Neural-network predictions for materials that may not exist (not simulated directly):

compound & space group & system & functional & remark & result \\
\hline
AgRa4BiSe3 & Pnma & (102) surface & ML-r²SCAN+rVV10 & - & ionization energy 3.2 eV \\
GaO_x-inserted amorphous SiO2/HfO2 & - & - & ML-r²SCAN & a learned potential made the glass; this method failed a lab check; the HfO2 is largely crystalline & threshold shift 0.13 V \\
Al0.75In0.25P/Mg0.875Cd0.125S heterojunction grown on GaAs(110) & - & - & ML-HSE06+SOC & this method failed a lab check & hole barrier from the first layer into the second 1.8 eV \\
TiV2Ru & Immm & (114) surface & ML-r²SCAN+rVV10 & - & work function 3.9 eV \\
Ag2GeSe2Te & Cmc2_1 & (100) surface, from the bulk band edges & ML-HSE & - & ionization energy 5.5 eV \\
zinc indium aluminum sulfide (Zn2InAlS5) & P31m & - & ML-r²SCAN & - & bulk modulus 59 GPa \\
CNI & P4/nmm & iodine vacancy defect & ML-r²SCAN+rVV10 with HSE06 band edges & further charges may be stable & transition level above valence band (+1/0) 1.5 eV \\
cubic Fe(110)/cubic Lu2Ti2O7(100) & - & - & ML-r²SCAN+rVV10 with HSE06 band edges & this method failed a lab check & electron barrier 0.8 eV \\
La4CoGe2S4 & Pmmn & (012) surface & ML-r²SCAN+rVV10 & - & work function 3.3 eV \\
a-Zr0.93Ge0.07Ox & - & - & ML-r²SCAN+rVV10 & a learned potential made the glass & Young's modulus 137 GPa \\
Tl4Ge5Se12 & P31c & - & ML-r²SCAN+rVV10 & - & mean electron mass 0.8 m_e \\
AsH30C24S2N9O12 & C222 & - & ML-r²SCAN+rVV10 & - & mean electron mass 8 m_e \\